Estimates, from a fitted model

Columns: ML-estimated volume modulus [GPa]; ML-estimated volume per atom [Å³]
KCaCl3: 23.7 29
KCaMg2F7: 69 13.1
La4FeRh3: 70 23
Cr2.69Bi0.076Ga0.114O4: 206 10.0
Ti2BS: 164 13.1
EuSi3Sb: 60 23
Eu0.8Na0.2Ni2As2: 71 17.2
Cmmm Y11In9Cu4: 66 25
Co1.96Mn1.03Al0.8585Te0.1515: 179 12.2
Ho2CdGe2: 83 22
Ga1.98In0.02O3: 184 10.5
Fd-3m Y2Al16.16Ag4.04: 86 18.0
Cs3SiBrO3: 25.5 26
Zr3Si0.6Ge0.4C2: 165 14.9
In0.4582Ga0.0809Nb3Te4: 73 25
Ba2Mg0.92Sr0.08H6: 37.4 14.6